Surrogate-model predictions for possibly hypothetical materials (not first-principles results)

| crystal | space group | theory | result |
|---|---|---|---|
| Bi$_{4}$GaIn$_{3}$O$_{12}$ | Pnma, orthorhombic | ML-r²SCANh | ε$_{s}$ 39.6 |
| Hg$_{2}$NaRbBr$_{6}$ | R-3, rhombohedral | ML-r²SCAN+rVV10 | effective mass of electrons 0.52 m₀ |